Output of a DFT surrogate for known or invented materials.

We ran ML-r2SCAN on the (114) Ti₈Pb surface (I4/mmm) and found that its workfunction is 4.09 eV.
When the (202̄1) HfCuAl₂ surface (P6̄m2) is calculated with ML-r2SCAN, the workfunction is 4.19 eV.